Machine-learning estimates, not calculations

Crystal  Theory  Remark  Work of separation [J/m²]
ScPt(111)/Zr5Si3(0001) interface  ML-r2SCAN+rVV10  -  3.87
Sn(100) on MoO3(100) (molybdite structure)  ML-r2SCAN+rVV10  this method failed a lab check: a work of adhesion's change between two substrates  0.62
ZrSiO4(100)/BP(110) interface  ML-r2SCAN+rVV10  -  0.63
CuAu(101)/Ti3AlC(100) interface  ML-r2SCAN+rVV10  -  3.03
LaCu2(10-11)/IrSi(010) interface  ML-r2SCAN+rVV10  -  3.09
ZrRu(100)/K3OI(100) interface  ML-r2SCAN+rVV10  this method failed a lab check: work of separation  1.93
Sm2O2S(01-11)/PtS(110) interface  ML-r2SCAN+rVV10  -  1.08
P4/mmm TiAlN2(110) [rock salt (100)] on I-42d CuAlTe2(110)  ML-r2SCAN+rVV10  this method failed a lab check: work of separation  0.72
Pnma Cd2GeAs4(100) on I4/mmm Ba2PbO4(112)  ML-r2SCAN+rVV10  -  1.35
TiSi2(001) [Cmcm]/Nb4N5(001) interface  ML-r2SCAN+rVV10  -  1.92
FePd(101)/CuInO2(11-20) interface  ML-r2SCAN+rVV10  this method failed a lab check: work of separation  1.68
TaO2(100)/Zr3O(10-11) interface  ML-r2SCAN+rVV10  -  2.31
Ir(001)/Mo-terminated SrMoO3(001) (cubic perovskite type)  ML-r2SCAN+rVV10  this method has passed no lab check, and failed one on pairs that react  3.17
AgLaOS(001)/Ta2O5(100) interface  ML-r2SCAN+rVV10  -  0.79
Pm-3m ZrRu(110) on Fm-3m Rh(110)  ML-r2SCAN+rVV10  -  4.98
Zn(0001)/MgTiO3(0001) (ilmenite type)  ML-r2SCAN+rVV10  this method failed a lab check: a work of adhesion's change between two substrates  0.71
Hf(0001)/LaInO3(110) interface  ML-r2SCAN+rVV10  this method failed a lab check: work of separation  3.64
rock-salt NbN(100)/Pm(0001) interface  ML-r2SCAN+rVV10  -  2.34
Mg(0001)/PrAlO3(01-12) interface  ML-r2SCAN+rVV10  this method failed a lab check: work of separation  0.99
Pnma PtSi(011) on R-3m RbSmS2(11-20)  ML-r2SCAN+rVV10  this method failed a lab check: work of separation  1.11
R-3m Bi(01-12) on Pbca ZnSb(010)  ML-r2SCAN+rVV10  this method failed a lab check: work of separation  0.65
BaAg2(112)/IrO2(100) interface  ML-r2SCAN+rVV10  -  2.73
V3B2(100)/ZnPdF6(01-12) interface  ML-r2SCAN+rVV10  this method failed a lab check: work of separation  5.21
Fe2O3(10-11)/YN(100) interface  ML-r2SCAN+rVV10  -  1.94
Ba2ZnN2(001)/SrCaGe(001) interface  ML-r2SCAN+rVV10  -  0.97
SrHg(100)/Mo2N(101) interface  ML-r2SCAN+rVV10  -  2.64
WN(10-12)/LaYO3(100) interface  ML-r2SCAN+rVV10  this method failed a lab check: work of separation  2.25
RuB2(110)/Ta(100) interface  ML-r2SCAN+rVV10  -  4.94
Mo3Ga(110)/NdPt2(110) interface  ML-r2SCAN+rVV10  -  4.13
Ca3WO6(10-1)/GaAs(110) interface  ML-r2SCAN+rVV10  -  1.23
HoMg(110)/NaScO2(10-14) interface  ML-r2SCAN+rVV10  this method failed a lab check: work of separation  1.12
PdTe(0001)/LaRu2(111) interface  ML-r2SCAN+rVV10  -  3.08